Estimates from a network trained on simulations for materials that may not exist:

[ML-DD-RSH-CAM] triclinic Ag10Si4O13 (P-1), C substituting for O (remark: further charges may be stable): trap level E_t − E_v (0/+) = 1.03 eV
[ML-r2SCAN+U] tetragonal Ca4AlFeP2O12 (P4/mmm) (remark: without LO-TO splitting): highest Γ-point phonon frequency = 981 cm⁻¹
[ML-r2SCAN+rVV10 with HSE06 band edges] monoclinic HfZrO4(001) [ferroelectric hafnia (100)] with a CuBSe2(101) overlayer: valence-band edge of CuBSe2 above that of HfZrO4 = 3.61 eV
[ML-r2SCAN+rVV10] monoclinic indium gallium telluride InGaTe2 (P21/c), (010)-oriented surface, from the bulk band edges: ionisation energy = 4.79 eV
[ML-r2SCAN+rVV10] rhombohedral Sb (R-3m), dilute Ba impurity: ΔH_sol (elemental solute reference) = -1.12 eV
[ML-r2SCAN+rVV10] chalcopyrite MgSnSb2, (110)-oriented surface: ionisation energy = 5.06 eV
[ML-r2SCAN with HSE06 band edges] trigonal BaGa2GeS6 (P3), F substituting for S (remark: further charges may be stable): trap level E_t − E_v (0/+) = 1.97 eV
[ML-hybrid DFT (HSE06)] monoclinic Ga2GeSe3O (Pm): predicted E_g = 2.16 eV
[ML-DFT (r2SCAN)] orthorhombic calcium bismuth oxide CaBi2O4 (Imma): predicted E_g = 1.80 eV
[ML-r2SCAN with HSE06 band edges] orthorhombic molybdenum iron phosphide MoFe2P12 (Pbcn), H at an interstitial site (remark: further charges may be stable): trap level E_t − E_v (0/+) = 0.56 eV
[ML-r2SCAN, quasi-harmonic to first order] hexagonal intermetallic Zr6TiSn2 (P-62m): average linear CTE at 300 K (r2SCAN) = 8.3 ×10⁻⁶ K⁻¹
[ML-r2SCAN+U+rVV10] rhombohedral gadolinium bismuth telluride GdBiTe3 (R3m): predicted E_g = 1.24 eV
[ML-r2SCAN+rVV10] rhombohedral calcium tin selenide CaSnSe3 (R-3): effective hole mass = 1.23 m_0
[ML-r2SCAN+rVV10] tetragonal BaBe11As2P6 (I-4m2): bulk modulus B = 85 GPa
[an ML model of a dielectric-dependent hybrid + SOC] PbSnO3/Ba0.5Ca0.5Zr0.25Hf0.75O3 interface, (001) orientation, at the in-plane lattice constant of PbSnO3 (remark: this method failed a lab check): conduction-band edge of Ba0.5Ca0.5Zr0.25Hf0.75O3 above that of PbSnO3 = 1.93 eV
[ML-DFT (r2SCAN)] AgZn2AuO4 (P21/c), neutral O vacancy, O-rich: E_f = 1.96 eV
[ML-r2SCAN+rVV10] orthorhombic titanium cobalt antimonide Ti3CoSb (Pnma): enthalpy of formation = -0.43 eV atom⁻¹
[ML-DFT (r2SCAN)] amorphous SiO2/HfO2 with a mixed-oxide dipole layer (50% B, 50% Yb) (remark: a learned potential made the glass; this method failed a lab check; the HfO2 is largely crystalline): threshold voltage shift ΔV_th = -0.196 V
[ML-r2SCAN+rVV10] amorphous Hf38.7O29.4N31.9 (remark: a learned potential made the glass): formation energy E_f = -2.64 eV atom⁻¹
[ML-HSE06 + SOC] Ga0.375In0.625As/Al0.25In0.75P interface, (110) orientation, at the in-plane lattice constant of Ge (remark: this method failed a lab check): conduction-band edge of In0.75Al0.25P above that of In0.625Ga0.375As = 0.57 eV
[ML-r2SCAN+rVV10] Ir(111)/single-layer GaS junction: work per unit area to rigidly separate the interface = 0.90 J m-2
[ML-DFT (r2SCAN)] rhombohedral intermetallic MgGaRhAu2 (R-3m): predicted E_g = 0.00 eV
[ML-DFT (r2SCAN)] hexagonal Li8MgCdAs2N2 (P63mc), (0001)-oriented surface: ionisation energy = 3.15 eV
[ML-HSE06 + SOC] Al0.875In0.125P/Al0.125Ga0.875As0.5P0.5 interface, (001) orientation, at the in-plane lattice constant of GaP (remark: this method failed a lab check): valence-band edge of In0.125Al0.875P above that of Al0.125Ga0.875As0.5P0.5 = -0.75 eV
[ML-hybrid DFT (HSE06)] tetragonal magnesium gallium iron sulfide MgGaFeS4 (I-4): electronic part of the relative permittivity (ε_el) = 5.21
[ML-DFT (r2SCAN)] amorphous Zr24B29Cu42Mo5 (remark: a learned potential made the glass): volumetric mass density = 7.31 g/cc
[ML-DFT (r2SCAN)] Br in Cu at 600 K: segregation free energy at grain boundaries (ΔF_seg) = -1.13 eV
[ML-DFT (r2SCAN)] monoclinic La2MgFeGe4Rh2 (C2/m): enthalpy of formation = -0.73 eV atom⁻¹
[ML-r2SCANh] triclinic Li16Al15SbSe24Te8 (P1): enthalpy of formation = -1.16 eV atom⁻¹
[ML-r2SCAN with HSE06 band edges] ScSi–β-Ga2O3(001) interface (remark: this method failed a lab check): φ_Bn = -0.10 eV
[ML-r2SCAN+rVV10] amorphous Hf-Al-Si-O (cation ratio Hf:Al:Si = 41:31:28) (remark: a learned potential made the glass): formation energy E_f = -3.34 eV atom⁻¹
[ML-DFT (r2SCAN)] Hf2Be7SiAu9 (P-3m1): enthalpy of formation = -0.28 eV atom⁻¹